About these data: all values are estimated by a machine-learned model of the named method and are neither calculated nor measured. Some random noise has been added.

For the segregation energy (best interface site versus semiconductor bulk, negative values favour pile-up) for Sc at an interstitial site at the interface of Si(001) with an overlayer of Co (hcp) (remark: an idealized interface), the estimated r2SCAN value is -3.26 eV.
The interface segregation energy (referenced to the dopant inside the semiconductor, negative if the best interface site attracts it) for the VPd3/SiGe(001) interface with interstitial S (remark: an idealized interface), according to estimated r2SCAN, is about -1.99 eV.
For reference, the estimated r2SCAN dopant segregation energy for an interface between Cr3Ge and SiGe(001) containing one Mn atom in an interstitial position (remark: an idealized interface) is -3.2 eV.
With estimated r2SCAN, the bulk-to-interface transfer energy (dopant energy at the best interface site minus that in the semiconductor) for the Bi_Si substitutional defect located at the Si(001)/Ti3Cu4 boundary (remark: an idealized interface) is -1.30 eV.
With estimated r2SCAN, the segregation energy per dopant atom for interstitial Ni at the interface between MoN and Si(110) (remark: an idealized interface) is about -0.8 eV.
Property: interfacial dopant segregation energy; system: the In_Si substitutional defect placed at the amorphous HfO2-on-Si3Ge(001) interface (remark: an idealized interface; a learned potential made the glass); estimated r2SCAN value: -0.7 eV.
Question: For the S interstitial at the interface of SiGe(110) with an overlayer of Zn (hcp) (remark: an idealized interface), what is the best-site segregation energy (interface minus semiconductor interior) in estimated r2SCAN? Answer: about -3.00 eV.
Estimated r2SCAN | an interstitial Ti atom at the interface of Si(001) with an overlayer of Ir (fcc) (remark: an idealized interface) | segregation energy (negative when the best interface site is more stable than a site inside the semiconductor) | -2.0 eV
We consider a single Mg atom replacing Ge in the interfacial region of PdGe (MnP type)/Ge(111) (remark: an idealized interface), for which the estimated r2SCAN energy of segregation (dopant at the optimal interface site minus dopant in the semiconductor) is -2.58 eV.
Estimated r2SCAN predicts the segregation energy (final minus initial energy as the dopant leaves the semiconductor interior for the best interface site) for interstitial Mo at the boundary between Si(001) and a film of Nb (remark: an idealized interface) to be about -2.3 eV.
In the estimated r2SCAN description of an extra Sc atom between lattice sites at the Cr/Si(111) interface (remark: an idealized interface), the segregation energy (dopant energy at the best interface site minus that inside the semiconductor) is -2.58 eV.
For a system consisting of substitutional Al located at the Si(001)/amorphous Sc0.6La0.4O1.5 boundary (remark: an idealized interface; a learned potential made the glass), the estimated r2SCAN bulk-to-interface segregation energy is about -0.6 eV.
In the estimated r2SCAN description of the Cr3Si (A15)/SiGe(110) heterointerface hosting the Ag interstitial (remark: an idealized interface), the segregation energy (dopant energy at the best interface site minus that inside the semiconductor) is -2.86 eV.
Next is one Ag atom in an interstitial position at the interface that Si(110) forms with Mo2C (remark: an idealized interface), where estimated r2SCAN puts the segregation energy per atom (most stable interface position minus a position inside the semiconductor) at -1.9 eV.
Question: For the Au interstitial in the interfacial region of Cr3Si/Si(110) (remark: an idealized interface), what is the segregation energy (minimum dopant energy over interface sites minus its energy within the semiconductor) in estimated r2SCAN? Answer: -1.9 eV.
